Learned estimates of DFT results for real and hypothetical materials (not simulated directly).

ML-r²SCAN+rVV10 run on Na3Gd3Te12Pb2S2 (P-1) finished: electron effective mass = 0.3 m_e
ML-r²SCAN+rVV10 run on C26H12N4S2 (P-1) finished: electron effective mass = 4 m_e
ML-r²SCAN+U run on Ta2FeAgO7 (P-1) finished: electron effective mass = 10 m_e
ML-r²SCAN+rVV10, without spin-orbit coupling, over all directions run on AgBr (P4/nmm) finished: electron effective mass = 0.26 m_e
ML-r²SCAN+U run on CrAlInF6 (C2) finished: electron effective mass = 8 m_e
ML-r2SCAN run on RbSnMo3P37Au6 (C2/c) finished: electron effective mass = 0.8 m_e
ML-r²SCAN+rVV10 run on Sn2InTlBr6 (R3) finished: electron effective mass = 1.2 m_e
ML-r²SCAN+U run on V3NaK2F12 (P21) finished: electron effective mass = 34 m_e
ML-r²SCAN+rVV10 run on W3Te2S4 (C2/c) finished: electron effective mass = 0.6 m_e
ML-r2SCAN run on K4(H2V2O7)2·H2O (C2/c) finished: electron effective mass = 18 m_e
ML-r2SCAN run on Ge2MoN4 (R3m) finished: electron effective mass = 0.6 m_e
ML-r2SCAN run on W3Cd3Ra4Ba2O18 (C2/m) finished: electron effective mass = 1.8 m_e